Learned estimates of DFT results (not calculations):

Within ML-r²SCAN+rVV10, Hf28.6La3.5Al2.8O61.8N3.3 glass (remark: a learned potential made the glass) is found to have a Young's modulus of elasticity of 141 GPa.
In18.2Hf8.9Ta5.2Mg4.8O62.9 glass was studied in ML-r²SCAN+rVV10 (remark: a learned potential made the glass), where its Young's modulus of elasticity equals 116 GPa.
Within ML-r²SCAN+rVV10, Ge15Zr13Ta4.6O67.4 glass (remark: a learned potential made the glass) is found to have a Young's modulus of elasticity of 88 GPa.
Within ML-r2SCAN, glassy nickel-cobalt-boron (83 at.% Ni, 7 at.% Co and 10 at.% B) (remark: a learned potential made the glass; the modulus is about 15% above a fully relaxed glass's) is found to have a Young's modulus of elasticity of 129 GPa.
Within ML-r²SCAN+rVV10, B29.3Nb6Al2.3O62.4 glass (remark: a learned potential made the glass) is found to have a Young's modulus of elasticity of 39.7 GPa.
hafnium-silicon-nitrogen glass (15 at.% Hf, 81 at.% Si and 4 at.% N) was studied in ML-r2SCAN (remark: a learned potential made the glass; the modulus is about 15% above a fully relaxed glass's), where its Young's modulus of elasticity equals 109 GPa.
glassy iron-copper-zirconium (54 at.% Fe, 25 at.% Cu and 21 at.% Zr) was studied in ML-r2SCAN (remark: a learned potential made the glass; the modulus is about 15% above a fully relaxed glass's), where its Young's modulus of elasticity equals 108 GPa.
Within ML-r²SCAN+rVV10, Si16.6B12.7Mg9.2O61.5 glass (remark: a learned potential made the glass) is found to have a Young's modulus of elasticity of 62 GPa.